Approximate values from a learned model for known or invented materials (not simulated directly):

tetragonal CuBSe₂(110) deposited on rhombohedral CuGaO₂(112̄0)
functional: ML-r2SCAN+rVV10 with HSE06 band edges
valence band step from the substrate to the film: 0.47 eV

glassy Zr₀.₅₈Ca₀.₃₂Mg₀.₁O₁.₅₈
functional: ML-r2SCAN+rVV10
remark: a learned potential made the glass
mass per unit volume: 4.50 g cm⁻³